MgNiSi2 in Cmcm; ML-r2SCAN; visible transmittance T_vis at a film thickness of 10 nm: 19 %
HfSr2Cu in P4/mmm; ML-r2SCAN; visible transmittance T_vis at a film thickness of 10 nm: 40 %
Ca4AgZn in P4/mmm; ML-r2SCAN; visible transmittance T_vis at a film thickness of 10 nm: 60 %
NiSn2Te3 in P4/mmm; ML-r2SCAN+rVV10; visible transmittance T_vis at a film thickness of 10 nm: 16 %
MgCu8In3 in R3m; ML-r2SCAN; visible transmittance T_vis at a film thickness of 10 nm: 18 %
Ca2GaBiP in P21/m; ML-r2SCAN+rVV10; visible transmittance T_vis at a film thickness of 10 nm: 42 %
Y4CuAg2Al in R-3m; ML-r2SCAN; visible transmittance T_vis at a film thickness of 10 nm: 37 %
La4Zn3Ag4Pt2 in P1; ML-r2SCAN; visible transmittance T_vis at a film thickness of 10 nm: 34 %
Cu2MgSnSe4 in I-42m; ML-r2SCAN; visible transmittance T_vis at a film thickness of 10 nm: 62 %
Fe2Co3In in P-3m1; ML-r2SCAN; visible transmittance T_vis at a film thickness of 10 nm: 20 %
TaGaGe2 in P4/nmm; ML-r2SCAN; visible transmittance T_vis at a film thickness of 10 nm: 15 %
Rh2PdNi in R3m; ML-r2SCAN; visible transmittance T_vis at a film thickness of 10 nm: 15 %
LaMg2Al2 in I4/mmm; ML-r2SCAN; visible transmittance T_vis at a film thickness of 10 nm: 23 %
YAg8Zn4 in I4/mmm; ML-r2SCAN; visible transmittance T_vis at a film thickness of 10 nm: 34 %
BaSrAgSi3 in Fmmm; ML-r2SCAN; visible transmittance T_vis at a film thickness of 10 nm: 31 %
NiInGe in F-43m; ML-r2SCAN; visible transmittance T_vis at a film thickness of 10 nm: 17 %